README: all listed values are machine-learned estimates of what the stated method would give and should not be cited as calculations or measurements. Some random noise has been added.

Going by ML-estimated HSE06, the E_b (> 0 is attractive) for neutral defects for Sr_{Ge}-Bᵢ in zinc blende Si₀.₅Ge₀.₅ (ordered alloy structure) should be about 3.48 eV.
For reference, the ML-estimated HSE06 binding energy (positive if they attract) (between neutral defects) for the complex formed by Co incorporated on the Si sublattice and vanadium incorporated on the Si sublattice in zinc blende GeSi (#216, ordered alloy) is 1.2 eV.
The association energy (neutral defects, energy released on pairing) for the hafnium-magnesium pair (Hf_{Ge}–Mg_{Si}) in zinc-blende Si₀.₅Ge₀.₅ (long-range-ordered alloy), according to ML-estimated HSE06, is 1.28 eV.
What does ML-estimated HSE06 give for the binding energy for neutral pair from neutral constituents (positive = bound) of the Al interstitial paired with a substitutional Bi dopant in diamond-cubic Ge (No. 227)? about 0.19 eV.
The ML-estimated HSE06 value of the binding energy (positive if they attract) (between neutral defects) for Pt on Si's site next to Sc on Ge's site in zinc-blende SiGe (F-43m, an ordered alloy) is 1.49 eV.
Based on ML-estimated HSE06, the binding energy E_b (energy released on pairing) for neutral defects for the Zr-Re pair (Zr_i–Re_Si) in Si (silicon) is estimated at 2.07 eV.
We consider the defect in diamond-cubic Ge (Fd-3m) made by adding the W_i defect to a cluster of one Te substituted next to a vacancy, for which the ML-estimated HSE06 attachment energy (one extra neutral interstitial joining a neutral cluster, positive if bound) is 2.88 eV.
Next is a complex of Zr replacing Si and an interstitial C atom in zinc-blende Si<sub>0.5</sub>Ge<sub>0.5</sub> (ordered alloy phase), where ML-estimated HSE06 puts the binding energy E<sub>b</sub> (neutral defects, positive means attraction) at 1.7 eV.
ML-estimated HSE06 puts the complex binding energy (neutral defects, isolated defects minus complex) for the Ag-Pt pair (Ag_Ge–Pt_i) in zinc-blende SiGe (an ordered alloy) at 1.8 eV.
Within ML-estimated HSE06, the binding energy for neutral defects (isolated defects minus complex) for a substitutional Te impurity paired with a substitutional Sn impurity in α-germanium comes to 0.5 eV.
For a Ni_i-Mn_i pair in diamond cubic silicon, we find the ML-estimated HSE06 Eb (energy released on pairing) for neutral pair from neutral constituents to be 1.1 eV.
